Estimates, from a fitted model

For each compound: ML-estimated electron effective mass [m₀]; ML-estimated thermal conductivity [W/(m K)]
CsPSn, 0.243, 1.35
Li4CaAs2 [R-3m], 0.472, 3.97
Na3SrSn5As5, 0.226, 1.30
Ni2Ag3F7, 0.55, 1.60
Cd1.4Mg0.05In1.1Sn0.45Te4, 0.156, 0.80
Pb0.91Sn0.09Se, 0.0477, 1.32
InGaSr2O5, 0.348, 2.95
FCl, 3.02, 1.77
AgSe, 0.287, 2.35
Ca0.12Mg1.88Si, 0.408, 4.23
Li2Te4MoO12, 3.33, 1.17
CoCl2.996Te0.004, 8.0, 1.85
Sr1.015Cd0.435In1.1Sn0.45O4 [Fd-3m], 0.301, 2.25
K3InSb2, 0.188, 1.01
CsCrSe2, 0.55, 1.38
CsTaO3 [Pm-3m], 0.63, 6.6
strontium nitride (Sr3N2), 0.258, 2.41
Cs16Nb2N8O, 0.433, 0.62
Cs2Co0.03Ni2.97Se4, 1.47, 1.19
Na2HfPd2Cl4O21, 3.39, 1.96
Zn3.4Mg0.6Se4, 0.152, 4.50
O9S4, 2.93, 2.80
Ca0.29Cd1.16In1.1Sn0.45O4, 0.226, 2.81
LuTlS2, 0.83, 1.39